{"formula": "Ru6Pd", "sg": "C2/m", "xc": "ML-r2SCAN", "crystallographic density D_x [g/cc]": 12}
{"formula": "TaSc15B16", "sg": "Cmm2", "xc": "ML-r2SCAN", "crystallographic density D_x [g/cc]": 4.0}
{"formula": "NaCoC12", "sg": "P6/mmm", "xc": "ML-r2SCAN", "crystallographic density D_x [g/cc]": 2.5}
{"formula": "Cu2HgSnS4", "sg": "I-42m", "xc": "ML-HSE06", "crystallographic density D_x [g/cc]": 5.5}
{"formula": "Y3Ir5Al19", "sg": "Cmcm", "xc": "ML-r2SCAN", "crystallographic density D_x [g/cc]": 6.5}
{"formula": "K3LiSi3Ge", "sg": "Pmn21", "xc": "ML-r2SCAN", "crystallographic density D_x [g/cc]": 2.0}
{"formula": "Os11IrSi12", "sg": "P3", "xc": "ML-r2SCAN", "crystallographic density D_x [g/cc]": 13}
{"formula": "Fe3Ni12Sb", "sg": "P4/mmm", "xc": "ML-r2SCAN", "crystallographic density D_x [g/cc]": 9}